Predictions of a model fitted to DFT for possibly hypothetical materials (not calculations)

| Formula | Space group | System | Theory | Remark | Result |
|---|---|---|---|---|---|
| Mg₂Si | Fm3̄m, #225 | (110) surface | ML-r²SCAN | - | filled surface states above valence top 0.180 eV |
| SrScSbO6 | P1 | - | ML-r²SCAN+U | - | Debye temperature of the mean phonon frequency 692 K |
| Au(111) deposited on rutile-structured MgF₂(110) | - | - | ML-r²SCAN+rVV10 | this method failed a lab check | work of adhesion (at most twice the metal's surface energy) 0.438 J/m² |
| MgBi₂F₈ | P2₁/c, #14 | - | ML-r²SCAN | - | vibrational free energy (1000 K) -322 meV/atom |